Estimates, from a fitted model

Table. ML-estimated volume per atom [Å³].
U6AgBiS16O6F30 | 18.65
C12H14Br4N2O2U | 13.19
CeThGa4Ni4 | 16.86
K6Na13U3NbO21 | 15.29
NpCu2Pb2 | 21.6
US0.2P0.8O | 16.13
NpS2Ag2CO8 | 14.51
Na2UCrI2O12 | 15.06